Estimated by a model fitted to DFT

According to ML-predicted r2SCAN+rVV10, TbAs (100) [Fm-3m] grown on BiInO3 (100) [Pna21] (remark: this method failed a lab check: work of separation) has a W_sep of 1.3 J m⁻².
At the ML-predicted r2SCAN+rVV10 level, Pd20Te7 (11-20) [R-3] grown on Li2Te (110) [Fm-3m] (remark: this method failed a lab check: work of separation) shows a W_sep of 0.85 J m⁻².
At the ML-predicted r2SCAN+rVV10 level, Li (110) [Im-3m] grown on Ga2O3 (100) [C2/m] (remark: this method failed a lab check: work of separation) shows a W_sep of 1.35 J m⁻².
At the ML-predicted r2SCAN+rVV10 level, P4132 Nb3Al2C(100) on Im-3m Li(100) shows a W_sep of 2.23 J m⁻².
At the ML-predicted r2SCAN+rVV10 level, MoC (10-10) [P-6m2] grown on CuI (110) [F-43m] (remark: this method failed a lab check: work of separation) shows a W_sep of 1.12 J m⁻².
According to ML-predicted r2SCAN+rVV10, MoSi2 (001) [I4/mmm] grown on LuNbO4 (110) [C2/c] (remark: this method failed a lab check: work of separation) has a W_sep of 1.34 J m⁻².
At the ML-predicted r2SCAN+rVV10 level, Pa (110) [I4/mmm] grown on VTc (111) [Pm-3m] shows a W_sep of 5 J m⁻².
According to ML-predicted r2SCAN+rVV10, a film of Fe (110) on B2O3 (01−11) (trigonal boria structure) (remark: this method failed a lab check: a work of adhesion's change between two substrates) has a W_sep of 0.79 J m⁻².
According to ML-predicted r2SCAN+rVV10, Ti2Se (010) [Pnnm] grown on NbSe2 (0001) [P63/mmc] has a W_sep of 1.95 J m⁻².
According to ML-predicted r2SCAN+rVV10, HfW2 (111) [Fd-3m] grown on SrTiO3 (100) [Pm-3m] (remark: this method failed a lab check: work of separation) has a W_sep of 2.78 J m⁻².
At the ML-predicted r2SCAN+rVV10 level, Cu3Au(111) on MoN-ended MoN(11−20) (δ-MoN structure) (remark: this method has passed no lab check, and failed one on pairs that react) shows a W_sep of 2.76 J m⁻².
According to ML-predicted r2SCAN+rVV10, GaAs (110) [F-43m] grown on BaMgF4 (010) [Cmc21] has a W_sep of 0.59 J m⁻².
At the ML-predicted r2SCAN+rVV10 level, Ga2O3 (01-12) [R-3c] grown on CaWO4 (001) [I41/a] shows a W_sep of 1.63 J m⁻².
According to ML-predicted r2SCAN+rVV10, Pm-3m VRh3(110) on Fm-3m Al(110) has a W_sep of 5.48 J m⁻².
At the ML-predicted r2SCAN+rVV10 level, MgAg (110) [Pm-3m] grown on ZrMo2 (110) [Fd-3m] shows a W_sep of 2.83 J m⁻².
According to ML-predicted r2SCAN+rVV10, Fm-3m TiC(100) on F-43m ErNiSb(110) (remark: this method failed a lab check: work of separation) has a W_sep of 1.99 J m⁻².